Surrogate-model predictions

According to ML-r2SCAN+rVV10, the NbGe$_{2}$ (10-10)/Ti$_{9}$Se$_{2}$ (010) interface has an ideal work of separation of 2.48 J m-2.

According to ML-r2SCAN+rVV10, the Ta$_{2}$C (01-11)/Ti$_{5}$Si$_{3}$ (10-11) interface has an ideal work of separation of 3.79 J m-2.

At the ML-r2SCAN+rVV10 level, the Ag (110)/Na$_{2}$S (111) interface (remark: this method failed a lab check: work of separation) shows an ideal work of separation of 0.72 J m-2.

At the ML-r2SCAN+rVV10 level, Fm-3m ZrN(100) on Fm-3m Cs2ZrCl6(100) (remark: this method failed a lab check: work of separation) shows an ideal work of separation of 0.3 J m-2.

At the ML-r2SCAN+rVV10 level, Pnma Ni2Ge(100) on P63/mmc Ti3AlC2(0001) shows an ideal work of separation of 4.14 J m-2.

At the ML-r2SCAN+rVV10 level, Pm-3m LaPb3(110) on Fm-3m HfO2(110) (remark: this method failed a lab check: work of separation) shows an ideal work of separation of 1.51 J m-2.

According to ML-r2SCAN+rVV10, the Pr (0001)/Ti$_{3}$Al (0001) interface has an ideal work of separation of 2.65 J m-2.

At the ML-r2SCAN+rVV10 level, the ThN (100)/SrMg$_{2}$N$_{2}$ (10-11) interface (remark: this method failed a lab check: work of separation) shows an ideal work of separation of 1.5 J m-2.

At the ML-r2SCAN+rVV10 level, Pnma PtSi(100) on Cmce CoGe2(110) shows an ideal work of separation of 3.28 J m-2.

At the ML-r2SCAN+rVV10 level, the SiC$_{2}$N$_{4}$ (100)/SrSi$_{6}$N$_{8}$ (100) interface shows an ideal work of separation of 1.75 J m-2.

According to ML-r2SCAN+rVV10, Pm-3m HoTl(111) on P21/c ZrO2(110) (remark: this method failed a lab check: work of separation) has an ideal work of separation of 1.84 J m-2.

At the ML-r2SCAN+rVV10 level, P-3m1 PtSe2(0001) on P4/nmm TmOI(001) (remark: this method failed a lab check: work of separation) shows an ideal work of separation of 0.25 J m-2.

At the ML-r2SCAN+rVV10 level, the NaLuS$_{2}$ (10-14)/LiC (011) interface shows an ideal work of separation of 0.66 J m-2.

At the ML-r2SCAN+rVV10 level, the BaNbO$_{3}$ (100)/NdHg (110) interface shows an ideal work of separation of 1.89 J m-2.

At the ML-r2SCAN+rVV10 level, the Ta$_{2}$Ni (110)/PaAs (100) interface shows an ideal work of separation of 3.68 J m-2.

According to ML-r2SCAN+rVV10, the LaRh (111)/Ta$_{2}$C (01-11) interface has an ideal work of separation of 2.97 J m-2.

At the ML-r2SCAN+rVV10 level, the PdTe$_{2}$ (0001)/InBi (102) interface shows an ideal work of separation of 0.54 J m-2.

At the ML-r2SCAN+rVV10 level, the InGaAs$_{2}$ (001) [zincblende (100)]/V$_{2}$Se$_{9}$ (110) interface shows an ideal work of separation of 0.67 J m-2.

At the ML-r2SCAN+rVV10 level, the RbAgO (101)/BiO$_{2}$ (100) interface shows an ideal work of separation of 0.86 J m-2.

According to ML-r2SCAN+rVV10, the ErSb (100)/Li$_{3}$NbO$_{4}$ (100) interface (remark: this method failed a lab check: work of separation) has an ideal work of separation of 0.7 J m-2.

According to ML-r2SCAN+rVV10, the Pd (111)/TiSi$_{2}$ (010) (Cmcm) interface has an ideal work of separation of 4.37 J m-2.

According to ML-r2SCAN+rVV10, Ibam SiSe2(010) on Pm-3m BaZrO3(100) has an ideal work of separation of 0.4 J m-2.

According to ML-r2SCAN+rVV10, the YGa$_{2}$ (0001)/ThN (100) interface has an ideal work of separation of 1.95 J m-2.

At the ML-r2SCAN+rVV10 level, the ScPt$_{3}$ (111)/Ir (111) interface shows an ideal work of separation of 4.27 J m-2.